* Sc<sub>16</sub>SnGe<sub>15</sub>O<sub>56</sub> (R-3m, #166), Vac<sub>Ge</sub> center: ML-r2SCAN with HSE06 band edges (remark: further charges may be stable) ε(0/+1) − E<sub>v</sub> 1.54 eV
* RuPO4 (P3121), F on O's site: ML-r2SCAN with HSE06 band edges (remark: further charges may be stable) ε(0/+1) − E<sub>v</sub> 1.54 eV
* Sr<sub>3</sub>Th<sub>2</sub>O<sub>7</sub> (I4/mmm, #139), Th<sub>Sr</sub> center: ML-DD-RSH-CAM (remark: further charges may be stable) ε(0/+1) − E<sub>v</sub> 5.86 eV
* Mg4ZrN4 (P-1), Ce on Zr's site: ML-r2SCAN with HSE06 band edges (remark: further charges may be stable) ε(0/+1) − E<sub>v</sub> 0.61 eV
* Li<sub>3</sub>NbCd<sub>3</sub>Te<sub>7</sub> (P-43m, #215), F<sub>Te</sub> center: ML-HSE06 (remark: further charges may be stable) ε(0/+1) − E<sub>v</sub> 1.14 eV
* lead(II) oxide (P4/nmm, #129), vanadium incorporated on the Pb sublattice: ML-HSE06 (remark: further charges may be stable) ε(0/+1) − E<sub>v</sub> 1.63 eV
* boron phosphate (I-4, #82), Au<sub>O</sub> center: ML-HSE06 (remark: further charges may be stable) ε(0/+1) − E<sub>v</sub> 3.73 eV
* Y<sub>6</sub>MoO<sub>12</sub> (R-3, #148), H<sub>i</sub> center: ML-r2SCAN with HSE06 band edges (remark: further charges may be stable) ε(0/+1) − E<sub>v</sub> 2.79 eV